Rough figures, taken from calculations and perturbed at random

[approximate HSE06] ZnTe (F-43m), N on Te's site next to a vacancy of Te (remark: N_Te–v_Te can rearrange into a lower defect; v_Te can rearrange into a lower defect): binding energy (positive if they attract) (Fermi level at the valence band's top) = 0.87 eV